Estimates, from a fitted model

Typical value at room temperature, ML-estimated lattice constant a of Pb0.44Bi1.56Pd (I4/mcm): 5.797 angstroms
BiBeO4 (I-4, no. 82) shows an ML-estimated lattice parameter a of around 5.607 Å.
Nominal ML-estimated cell parameter a of CuSb2Te6 (P-31m, no. 162): 6.70 ångströms
Typical value at room temperature, ML-estimated lattice constant a of InFeCe (P2_13, no. 198): 4.982 Å